Compound	Theory	Estimated first layer's gap [eV]
GaSb0.1875As0.8125–Al0.8125In0.1875P heterointerface, (110) orientation, at the in-plane lattice constant of GaSb	ML-HSE06 + spin-orbit coupling	0.18
Ga0.8125In0.1875P–GaP0.625As0.375 heterointerface, (001) orientation, at the in-plane lattice constant of GaAs	ML-HSE06 + spin-orbit coupling	1.8